Surrogate-model predictions

Q: What does ML-estimated HSE06 give for the complex formed by nitrogen-site carbon and a cobalt interstitial defect (C_N–Co_i) in wurtzite gallium mononitride in #186?
A: The association energy (C_N′ + Co_i•• -> (C_N–Co_i)•, isolated defects minus complex) is 1.63 eV.

Q: What does ML-estimated HSE06 give for a vacancy of O next to interstitial Cu in monoclinic HfO2 in P21/c (remark: shallow levels aren't counted)?
A: The (4+/3+) defect level above the top of the valence band is 1.53 eV.

Q: What does ML-HSE06 give for I on Si's site next to Zn on C's site in 4H-SiC in P63mc (remark: shallow levels aren't counted)?
A: The (3+/2+) defect level above the top of the valence band is 0.05 eV.